Machine-learning estimates, not calculations

CdTe, carbon–vacancy pair moving on the tellurium sublattice, neutral charge state / estimated r2SCAN / migration barrier 1.65 eV